a ScZn contact to AlN (000$\bar{1}$) was studied in ML-r2SCAN with HSE06 band edges (remark: this method failed a lab check), where its n-type SBH equals 1.64 eV.
SrCuGe4O10 [C2/c] was studied in ML-r2SCAN+U, where its predicted band gap equals 2.60 eV.
Within ML-r2SCAN+rVV10, CuAl (11$\bar{2}$) (C2/m) on Nb$_5$Te$_4$ (100) (I4/m), fit 3 (remark: this method failed a lab check) is found to have a work of separation W$_{sep}$ of 0.93 J m-2.
Within ML-DFT (r2SCAN), amorphous 78.4HfO$_2$–18.6TiO$_2$–3.1Ga$_2$O$_3$ (mol%) (remark: a learned potential made the glass) is found to have a static relative permittivity ε$_r$ of 20.2.
Within ML-r2SCAN+rVV10 with HSE06 band edges, Y$_2$C$_3$ (100) (I$\bar{4}$3d) on Ga$_2$O$_3$ (0001) (R$\bar{3}$c) (remark: this method failed a lab check) is found to have an n-type SBH of 0.26 eV.
Within an ML model of a dielectric-dependent hybrid with spin–orbit coupling, the junction between β-Ga$_{1.25}$Al$_{0.75}$O$_3$ and β-AlGaO$_3$, (010) orientation, at the in-plane lattice constant of β-Ga$_2$O$_3$ (remark: this method failed a lab check) is found to have a valence band step from β-AlGaO$_3$ to β-Al$_{0.75}$Ga$_{1.25}$O$_3$ of 0.03 eV.
Nb2PdS5 [C2/m] was studied in ML-hybrid DFT (HSE06), where its predicted band gap equals 0.00 eV.
Within ML-r2SCAN+rVV10, amorphous Ge34Sb10Te56 (remark: a learned potential made the glass) is found to have a density (d) of 5.62 g cm⁻³.
Within ML-r2SCAN+rVV10, Y$_2$C (0001) (R$\bar{3}$m) on DyH$_2$ (111) (Fm$\bar{3}$m) (remark: this method failed a lab check) is found to have a work of separation W$_{sep}$ of 1.66 J m-2.
V$_\text{Sc}^{0}$ in Sc$_2$RuIr$_6$ [No. 55] (Sc-rich) was studied in ML-DFT (r2SCAN), where its formation enthalpy equals 4.97 eV.
Within ML-DFT (r2SCAN), Ca$_4$Ag$_3$Bi [No. 139] is found to have a shear modulus of 20.6 GPa.
nickel pyrovanadate (Ni$_2$V$_2$O$_7$) [No. 2] was studied in ML-DFT (r2SCAN), where its α$_V$/3 at 300 K equals 7.9 ppm/°C.
Within ML-DFT (r2SCAN), v$_\text{Zn}^{0}$ in AuZn$_2$Bi [No. 11] (Zn-rich) is found to have a formation enthalpy of 0.17 eV.
MnNbO$_3$ [No. 12] was studied in ML-DFT (r2SCAN), where its average LTC at 300 K excluding isotope scattering, from r2SCAN Boltzmann transport calculations equals 6.2 W/mK.
H$_\text{i}$ in WSi [No. 198] (growth conditions most conducive to defect formation) was studied in ML-r2SCAN with HSE06 band edges (remark: further charges may be stable), where its defect formation energy E^f for a mid-gap Fermi level equals 1.80 eV.
Within ML-HSE06 with spin–orbit coupling, the junction between In$_{0.0625}$Al$_{0.875}$Ga$_{0.0625}$As and Al$_{0.125}$In$_{0.875}$P, (110) orientation, at the in-plane lattice constant of In$_{0.5625}$Al$_{0.4375}$P (remark: this method failed a lab check) is found to have a conduction band step from In$_{0.0625}$Al$_{0.875}$Ga$_{0.0625}$As to In$_{0.875}$Al$_{0.125}$P of -0.17 eV.
Hg0.1875Zn0.3125Mg0.5S/GaAs0.25Sb0.75 on GaAs(110) was studied in ML-HSE06 with spin–orbit coupling (remark: this method failed a lab check), where its valence band step from GaAs$_{0.25}$Sb$_{0.75}$ to Hg$_{0.1875}$Zn$_{0.3125}$Mg$_{0.5}$S equals -2.49 eV.
Al$_\text{Zn}$ in CaZn$_3$O$_4$ [No. 31] (growth conditions most conducive to defect formation) was studied in ML-r2SCAN with HSE06 band edges (remark: further charges may be stable), where its defect formation energy E^f for a mid-gap Fermi level equals -1.13 eV.
SrGeAsP [No. 9] was studied in ML-DFT (r2SCAN), where its α$_V$/3 at 300 K equals 12.1 ppm/°C.
Rb$_4$Ge$_2$Ru$_2$OS$_7$I$_2$ [No. 1] was studied in ML-r2SCAN+rVV10, where its shear modulus equals 9.0 GPa.
Zn$_2$Si [No. 57] was studied in ML-DFT (r2SCAN), where its predicted band gap equals 0.00 eV.
RuAl (110)/β-YF3-structured YF$_3$ (010) was studied in ML-r2SCAN+rVV10 (remark: this method failed a lab check), where its work of separation W$_{sep}$ equals 0.43 J m-2.
amorphous 73.1SnO$_2$–7.5In$_2$O$_3$–12.9HfO$_2$–6.5WO$_3$ (mol%) was studied in ML-DFT (r2SCAN) (remark: a learned potential made the glass), where its static relative permittivity ε$_r$ equals 15.4.
Within ML-hybrid DFT (HSE06), UWO$_5$ [No. 54] is found to have an electronic part of the relative permittivity (ε$_{el}$) of 5.58.
Within ML-DFT (r2SCAN), Hf$_3$Nb$_3$Co$_4$IrRh [No. 3] is found to have an intrinsic resistivity at 300 K of 68 μΩ cm.
Gd(HSO$_3$)(SO$_3$) [No. 36] was studied in ML-hybrid DFT (HSE06), where its electronic part of the relative permittivity (ε$_{el}$) equals 2.73.
SbNiSe [No. 156] was studied in ML-r2SCAN+rVV10, where its plasma frequency equals 4.90 eV.
Within ML-r2SCAN+rVV10, amorphous Sb$_{26}$Ge$_{25}$Se$_{49}$ (remark: a learned potential made the glass) is found to have an elastic modulus of 24.5 GPa.
Within ML-HSE06 with spin–orbit coupling, the junction between Ga$_{0.25}$Al$_{0.75}$As and GaAs, (110) orientation, at the in-plane lattice constant of GaSb (remark: this method failed a lab check) is found to have a conduction band step from Al$_{0.75}$Ga$_{0.25}$As to GaAs of -0.66 eV.
an Y$_3$Ir/a-HfSiO$_4$ gate stack was studied in ML-DFT (r2SCAN) (remark: a learned potential made the glass), where its work per unit area to separate the interface without relaxation equals 2.67 J m-2.
VCoRhZn [No. 216] was studied in ML-DFT (r2SCAN), where its ΔE$_f$ equals -0.32 eV per atom.
Within ML-DFT (r2SCAN), ScW$_2$Mn$_9$ [No. 5] is found to have a bulk modulus of 95 GPa.